Estimated by a model fitted to DFT

ML-HSE06 predicts that In on the Ge sublattice in the first coordination shell of the Si_Ge substitutional defect in diamond-cubic Ge (Fd-3m) has an association energy for In_Ge(-1) + Si_Ge(0) → In_Ge–Si_Ge(-1) of 0 eV. ML-estimated HSE06 gives the Li interstitial as a nearest neighbour of Mo substituting for Al in corundum (Al2O3) a pair binding energy at total charge 0 of 0.98 eV. ML-estimated HSE06 gives an extra, interstitial F atom paired with a H interstitial in diamond (C) a binding energy (positive if they attract) (Fermi level at the valence band's top) of 2.63 eV. surrogate HSE06 predicts that the 1NN complex of the Be-on-Hf substitution with F at an interstitial site in monoclinic HfO2 has a binding energy (positive if they attract) (Be_Hf(0) + F_i(-1) → Be_Hf–F_i(-1)) of 1.98 eV. ML-predicted HSE06 predicts that the V_Ga defect and Sn at a site normally held by Zn on neighbouring sites in InGaZnO4 (P2/m) (an ordered alloy) has a binding energy for all-neutral constituents of 4.48 eV. surrogate HSE06 gives a single Be interstitial and Ta substituting for Si on neighbouring sites in 4H-SiC (P63mc) a binding energy (positive if they attract) (Fermi level at mid-gap) of 0.19 eV. estimated DFT-HSE06 predicts that a vanadium interstitial defect paired with a vanadium interstitial defect in 2H-molybdenum(IV) sulfide (P63/mmc, hexagonal) has a binding energy Eb (vanadium_i^0 + vanadium_i^0 → (vanadium_i-vanadium_i)^0, energy released on pairing) of 1.28 eV. ML-HSE06 gives the nearest-neighbour pair of Te occupying one As site and P substituting for In in In0.5Ga0.5As, with In and Ga in alternate (001) planes (the real alloy is mostly random) a pair binding energy (P_In(0) + Te_As(+1) → P_In–Te_As(+1)) of 0.58 eV. estimated HSE06 predicts that K substituting for Ti paired with a Mg atom occupying a Ti site in tetragonal SrTiO3 has a pair binding energy (K_Ti(+1) + Mg_Ti(0) → K_Ti–Mg_Ti(+1)) of 0.85 eV. estimated HSE06 gives Na substituting for Be next to a Cu interstitial in wurtzite BeO a pair binding energy (Na_Be(-1) + Cu_i(+2) → Na_Be–Cu_i(+1)) of 1.9 eV. ML-HSE06 predicts that a complex of a single Ni interstitial and O on the Se sublattice at nearest-neighbour separation in sphalerite ZnSe has a binding energy (positive if they attract) (between neutral defects) of 0.34 eV. ML-predicted HSE06 gives a nearest-neighbor pair of Mg on the Si site and Ca in place of one Si atom in beta-Si3N4 (P63/m) a binding energy (positive if they attract) (Fermi level at mid-gap) of -1.67 eV. ML-HSE06 predicts that one Li atom in an interstitial position as a nearest neighbour of one Nb atom in place of a host Ga atom in β-Ga2O3 has a binding energy when E_F lies at the conduction band's bottom of 0.1 eV. ML-estimated HSE06 predicts that Be substituting for Si as a nearest neighbour of Ba occupying one Si site in sinoite (Si2N2O) has a binding energy (Fermi level at the valence band's top) of 2.4 eV. surrogate HSE06 predicts that a Cl atom occupying a N site next to Zr at a B site in BN (F-43m) has a binding energy in the neutral charge state of 2.34 eV. estimated HSE06 predicts that the V_N-K_i complex in wurtzite AlN has a binding energy (positive if they attract) (v_N(-1) + K_i(+1) → v_N–K_i(0)) of 2.12 eV. surrogate HSE06 gives Ti substituting for Ga as a nearest neighbour of Na at an interstitial site in zinc-blende GaP (F-43m) a binding energy associated with Ti_Ga(0) + Na_i(+1) → Ti_Ga–Na_i(+1) of 0.14 eV. ML-HSE06 gives the P-on-Si substitution and K occupying one Si site side by side in alpha-quartz SiO2 (P3221) an energy released by the reaction K_Si(-3) + P_Si(+1) → K_Si–P_Si(-2) of 3.22 eV. estimated HSE06 predicts that hafnium on the cerium site beside fluorine in place of one oxygen atom in fluorite CeO2 has a pair binding energy (F_O(+1) + Hf_Ce(0) → F_O–Hf_Ce(+1)) of 0.19 eV. surrogate HSE06 predicts that barium on the zirconium site paired with sulfur on the oxygen site in ZrSiO4 (I41/amd) has a binding energy (positive if they attract) (Ba_Zr(0) + S_O(+2) → Ba_Zr–S_O(+2)) of 3.19 eV. ML-predicted HSE06 gives N occupying one Si site with Pd at a site normally held by Si as its nearest neighbour in diamond cubic Si a binding energy for N_Si(+1) + Pd_Si(0) → N_Si–Pd_Si(+1) of 1.5 eV. estimated HSE06 predicts that Ga on the Mg sublattice in the first coordination shell of Be at an interstitial site in rock-salt MgO has an energy released by the reaction Ga_Mg(-1) + Be_i(0) → Ga_Mg–Be_i(-1) of 0.94 eV. surrogate HSE06 predicts that Al substituting for Ti with a single Sn atom replacing Ti as its nearest neighbour in anatase TiO2 has a binding energy (Fermi level at mid-gap) of 0.04 eV. estimated HSE06 predicts that O occupying one Se site and a single O atom replacing Se side by side in 2H-WSe2 has a binding energy for O_Se(0) + O_Se(0) → O_Se–O_Se(0) of 0.16 eV. ML-estimated HSE06 predicts that an In_Hf substitution next to a Zn atom occupying a Zr site in HfZrO4 (Pc) (an ordered alloy) has an association energy for In_Hf(0) + Zn_Zr(0) → In_Hf–Zn_Zr(0) of 0.77 eV. estimated HSE06 predicts that Zn on Cd's site next to interstitial O in zinc-blende CdTe (F-43m) has a neutral complex dissociation energy of 0.13 eV. ML-estimated HSE06 gives the C_Sb-Zn_Ga complex in zinc-blende GaSb a binding energy (positive if they attract) (Fermi level at mid-gap) of -0.21 eV. estimated HSE06 predicts that a complex of C on the Sc site and a vacant Sc site in cubic Sc2O3 (Ia-3) has a binding energy (positive if they attract) (between neutral defects) of 4.37 eV. ML-estimated HSE06 predicts that S on O's site next to interstitial C in rutile SnO2 (P42/mnm) has a pair binding energy for a Fermi level at the conduction band's bottom of 0.39 eV. surrogate HSE06 predicts that substitutional Cu on the Zn site immediately neighbouring one Ag atom in place of a host Zn atom in B4 ZnO has a binding energy (positive if they attract) (Ag_Zn(0) + Cu_Zn(0) → Ag_Zn–Cu_Zn(0)) of 0.26 eV. estimated HSE06 gives a complex of carbon in place of one gallium atom and substitutional iodine on the nitrogen sublattice in wurtzite GaN (P63mc) a fixed-charge binding energy for C_Ga(+1) + I_N(0) → C_Ga–I_N(+1) of 2.11 eV. surrogate HSE06 predicts that the O interstitial and Ga on the In sublattice side by side in zinc-blende InP (F-43m) has a binding energy when E_F lies at mid-gap of 0.18 eV.